A fitted model's guesses (not first-principles results).

Within ML-DFT-HSE06, Mg on the Ba site in Ba1 F1 Mg1 Se1 in P4/nmm (remark: further charges may be stable) is found to have a transition level above valence band (0/-1) of 1.6 eV.
Ga vacancy in Cu2GaInSe2S2 in C2 was studied in ML-DFT-HSE06 (remark: further charges may be stable), where its transition level above valence band (0/-1) equals 0.2 eV.
Within ML-DFT-HSE06, a Li-on-Cd substitution in Cd1 Cl1 S2 Sb1 in Pnma (remark: further charges may be stable) is found to have a transition level above valence band (0/-1) of 0.1 eV.
In on Ag's site in AgInZrS4 in Imma was studied in ML-DD-RSH-CAM (remark: further charges may be stable), where its transition level above valence band (0/-1) equals 2.0 eV.
Within ML-r²SCAN with HSE06 band edges, Li on Ca's site in Ca3Ga2N4 in C2/c (remark: further charges may be stable) is found to have a transition level above valence band (0/-1) of 0.2 eV.
A Se-on-Br substitution in Br5 Ca1 Li1 Rb2 in Cmc2$_1$ was studied in ML-DFT-HSE06 (remark: further charges may be stable), where its transition level above valence band (0/-1) equals 2.2 eV.
Within ML-r²SCAN with HSE06 band edges, a Mo-on-Ta substitution in lutetium orthotantalate in P2/c (remark: further charges may be stable) is found to have a transition level above valence band (0/-1) of 4.1 eV.
A Co-on-Zr substitution in Ra1 S3 Zr1 in Pnma was studied in ML-DD-RSH-CAM (remark: further charges may be stable), where its transition level above valence band (0/-1) equals 0.5 eV.
Within ML-DFT-HSE06, C on P's site in SrCaP2 in P-62m (remark: further charges may be stable) is found to have a transition level above valence band (0/-1) of 1.0 eV.
Within ML-DFT-HSE06, a Co-on-Mg substitution in ordered Mg$_{0.25}$Cd$_{0.25}$Zn$_{0.5}$Se in I$\bar{4}$2m (remark: further charges may be stable) is found to have a transition level above valence band (0/-1) of 2.5 eV.
Cl on O's site in Lu2Si2O7 in C2/m was studied in ML-DFT-HSE06 (remark: further charges may be stable), where its transition level above valence band (0/-1) equals 5.7 eV.
Within ML-r²SCAN with HSE06 band edges, a Fe-on-Sn substitution in ordered BeSn$_{0.5}$Si$_{0.5}$As$_2$ in I$\bar{4}$ (remark: further charges may be stable) is found to have a transition level above valence band (0/-1) of 0.2 eV.
A N-on-O substitution in Lu1 O4 Y1 in Cm was studied in ML-DFT-HSE06 (remark: further charges may be stable), where its transition level above valence band (0/-1) equals 2.7 eV.
A Si-on-vanadium substitution in magnesium metavanadate in C2/m was studied in ML-r²SCAN with HSE06 band edges (remark: further charges may be stable), where its transition level above valence band (0/-1) equals 1.8 eV.
A vacancy on the O sublattice in Al1 In1 Lu1 O6 Tm1 in Cmc2$_1$ was studied in ML-DD-RSH-CAM (remark: further charges may be stable; 4f levels left out), where its transition level above valence band (0/-1) equals 5.8 eV.
Within ML-r²SCAN with HSE06 band edges, a Li-on-Zn substitution in Sr2 Te3 Zn1 in Pnma (remark: further charges may be stable) is found to have a transition level above valence band (0/-1) of 0.1 eV.
A Ba-on-S substitution in gallium monosulfide in P$\bar{6}$m2 was studied in ML-DD-RSH-CAM (remark: further charges may be stable), where its transition level above valence band (0/-1) equals 2.1 eV.
Within ML-r²SCAN+rVV10 with HSE06 band edges, a Co-on-Zn substitution in zinc gallium telluride in I$\bar{4}$ (remark: further charges may be stable) is found to have a transition level above valence band (0/-1) of 1.2 eV.
A N-on-O substitution in Ba1 Mg1 O2 in Cmcm was studied in ML-r²SCAN with HSE06 band edges (remark: further charges may be stable), where its transition level above valence band (0/-1) equals 2.6 eV.
Within ML-DD-RSH-CAM, Ag on Cd's site in CdCN2 in R-3m (remark: further charges may be stable) is found to have a transition level above valence band (0/-1) of 1.3 eV.
Within ML-DFT-HSE06, Cr on Zr's site in Mg4ZrN4 in P-1 (remark: further charges may be stable) is found to have a transition level above valence band (0/-1) of 2.0 eV.
Co on Ge's site in BaGeO3 in C2/c was studied in ML-DFT-HSE06 (remark: further charges may be stable), where its transition level above valence band (0/-1) equals 2.2 eV.
Within ML-r²SCAN+rVV10 with HSE06 band edges, interstitial F in AsTeF in P21/m (remark: further charges may be stable) is found to have a transition level above valence band (0/-1) of 0.6 eV.
Within ML-DFT-HSE06, a N-on-Se substitution in ordered GeSe$_{0.25}$S$_{0.75}$ in P$\bar{1}$ (remark: further charges may be stable) is found to have a transition level above valence band (0/-1) of 0.2 eV.